| Crystal | Theory | Remark | Result |
|---|---|---|---|
| LaBO3(011)/InGaN2(100) [wurtzite (11-20)] stack | ML-r2SCAN+rVV10 with HSE06 band edges | - | conduction band offset E_c(LaBO3) − E_c(InGaN2) 2.96 eV |
| FeAs2(010)/RbLaO2(10-11) stack | ML-r2SCAN+rVV10 with HSE06 band edges | - | conduction band offset E_c(FeAs2) − E_c(RbLaO2) -3.06 eV |
| GaSb(111)A/InTaO4(11-1) stack | ML-r2SCAN+rVV10 with HSE06 band edges | - | conduction band offset E_c(GaSb) − E_c(InTaO4) -0.78 eV |
| BaAgSb(0001)/Ge(110) stack, lattice match 3 | ML-r2SCAN+rVV10 with HSE06 band edges | - | conduction band offset E_c(BaAgSb) − E_c(Ge) -0.05 eV |
| NaCl(100)/NdPdBi(110) stack | ML-r2SCAN+rVV10 with HSE06 band edges | 4f levels left out | conduction band offset E_c(NaCl) − E_c(NdPdBi) 1.19 eV |
| R-3c Al2O3(0001) on I4/mmm Ba4As2O(001) | ML-r2SCAN+rVV10 with HSE06 band edges | - | conduction band offset E_c(Al2O3) − E_c(Ba4As2O) 2.87 eV |
| Fm-3m NaH(100) on P3221 SiO2(10-10) | ML-r2SCAN+rVV10 with HSE06 band edges | - | conduction band offset E_c(NaH) − E_c(SiO2) -0.36 eV |
| I-43d Sc4C3(100) on R-3m MgCN2(01-12) | ML-r2SCAN+rVV10 with HSE06 band edges | - | conduction band offset E_c(Sc4C3) − E_c(MgCN2) -0.49 eV |
| Y2MoO6(100)/Lu2WO6(100) stack, lattice match 2 | ML-r2SCAN+rVV10 with HSE06 band edges | - | conduction band offset E_c(Y2MoO6) − E_c(Lu2WO6) -0.49 eV |
| PrOI(001)/ScAlN2(010) [wurtzite (10-10)] stack | ML-r2SCAN+rVV10 with HSE06 band edges | 4f levels left out | conduction band offset E_c(PrOI) − E_c(ScAlN2) -2.22 eV |
| WO3(001)/InAs(110) stack | ML-r2SCAN+rVV10 with HSE06 band edges | - | conduction band offset E_c(WO3) − E_c(InAs) -0.96 eV |
| cubic ZnS(110)/SrH2(001) stack, lattice match 2 | ML-r2SCAN+rVV10 with HSE06 band edges | - | conduction band offset E_c(ZnS) − E_c(SrH2) -0.12 eV |